Surrogate-model predictions

ML-estimated r²SCAN+rVV10 run on P4/mmm FeNi(001) on Pbcn Mo2C(101) finished: ideal work of separation = 4.27 J m-2